Estimates from a network trained on simulations for materials that may not exist

crystal & space group & method & interband ε2 (0.75 eV) \\
\hline
Ca7Ga6Si14 & P6/mmm & ML-r2SCAN meta-GGA & 20.1 \\
MoNb$_{8}$ & I4/mmm & ML-r2SCAN meta-GGA & 24.0 \\
K$_{6}$NiP$_{9}$Pt$_{12}$Si$_{8}$Y$_{10}$ & P3m1 & ML-r2SCAN meta-GGA & 14.6 \\
Au$_{5}$Cu$_{3}$Pd$_{6}$Sn$_{6}$Zr$_{3}$ & I$\bar{4}$ & ML-r2SCAN meta-GGA & 42.6 \\
Zn2GaAl4 & R-3m & ML-r2SCAN meta-GGA & 97 \\
AuIn$_{3}$PdSc$_{3}$ & P$\bar{6}$ & ML-r2SCAN meta-GGA & 44.1 \\
LaRhIn5 & P4/mmm & ML-r2SCAN meta-GGA & 32.5 \\
CuIr4Al2Ga & P4/mmm & ML-r2SCAN meta-GGA & 16.7 \\
GaNi$_{2}$Y$_{2}$ & Immm & ML-r2SCAN meta-GGA & 40.7 \\
YCuZn & P-62m & ML-r2SCAN meta-GGA & 48.2 \\
Zn3In4CuRhAu2 & P4/mmm & ML-r2SCAN meta-GGA & 60 \\
Mg2TaCo & P4/mmm & ML-r2SCAN meta-GGA & 38.4 \\
Al$_{5}$Au$_{10}$Ba$_{3}$Zn$_{9}$ & I4mm & ML-r2SCAN meta-GGA & 65 \\
AlB$_{6}$Sc$_{2}$ & Pbam & ML-r2SCAN meta-GGA & 35.0 \\
AlW$_{5}$ & Cmmm & ML-r2SCAN meta-GGA & 40.6 \\
Y2Ir2Si2C & C2/m & ML-r2SCAN meta-GGA & 28.8 \\